A fitted model's guesses (not simulated directly)

When the lanthanum gallate/lead titanate heterojunction on KTaO3(001) is calculated with an ML model of a dielectric-dependent hybrid+SOC (remark: this method failed a lab check), the valence band offset ΔE_v (positive if lower in PbTiO3) is -1.14 eV.